ThTeS [P-62m], Sb on S's site / ML-HSE06 (remark: further charges may be stable) / acceptor ionization energy (0/1-): 0.22 eV